yttrium manganese aluminum silicide (Y₃MnAl₃Si₂) (#189), Al and Mn on each other's sites, charge: 0 | ML-DFT-r2SCAN | site-exchange energy for two neighboring atoms: 0.8 eV
SrLaMnWO6 (I-4) | ML-r2SCAN+U | hole effective mass m_h*: 4 m0
Y₆SbP₂S₃ (0 0 1) (#12) | ML-DFT-r2SCAN | energy of hydrogen adsorption with the regularized-restored SCAN (r²SCAN) functional: -0.9 eV
melt-quenched amorphous Nb₀.₇₂Al₀.₂₄In₀.₀₄O₂.₂₂ | ML-DFT-r2SCAN (remark: a learned potential made the glass) | static k value: 18
Tl₃Sc₁₂K₃Te₈Se₁₆ (1 1̄ 0) (#1) | ML-r2SCAN+rVV10 | surface formation energy: 0.4 J m⁻²
Ta₂P₃C₄ (2 0 1) (#12) | ML-DFT-r2SCAN | WF: 4.9 eV
melt-quenched amorphous As₀.₃₁Sb₀.₀₄Te₀.₄₇Se₀.₁₈ | ML-r2SCAN+D3 (remark: a learned potential made the glass) | estimated energy gap excluding band tails: 1.1 eV
Fm3̄m PbSe(100) on I4̄2d CuInS₂(110), fit 2 | ML-r2SCAN+rVV10 with HSE06 band edges | valence-band edge of PbSe above that of CuInS₂: 0.4 eV
MgCo4NiSi2 (P4/mmm) | ML-DFT-r2SCAN | plasma energy: 4.0 eV
titanium tin fluoride (TiSnF₆) (#1) | ML-DFT-HSE06 | estimated electronic band gap: 4.4 eV
gallium chromium oxide (Ga₄Cr₂O₉) (#90), at 300 K | ML-r2SCAN+U | isotope-pure lattice thermal conductivity (LTC): 17 W/(m K)
a-ZrO₂/Tl₃Rh interface | ML-DFT-r2SCAN (remark: a learned potential made the glass; this method failed a lab check) | effective workfunction Φ_eff: 3.9 eV
P63/mmc LaSeF(10-10) on Fm-3m CaF2(111) | ML-r2SCAN+rVV10 with HSE06 band edges | valence-band edge of LaSeF above that of CaF₂: 4.5 eV
SrCo2O4 (C2/m), O vacancy | ML-DD-RSH-CAM (remark: further charges may be stable) | (+/0) charge transition level above the VBM: 2.5 eV
cadmium palladium oxide (CdPdO₂) (#53) | ML-DFT-r2SCAN (remark: without LO-TO splitting) | highest optical phonon frequency at Γ: 607 cm^-1
In0.75Al0.25As0.75Sb0.25/AlP on GaAs(001) | ML-HSE06 + SOC (remark: this method failed a lab check) | valence-band edge of In₀.₇₅Al₀.₂₅As₀.₇₅Sb₀.₂₅ above that of AlP: 1.4 eV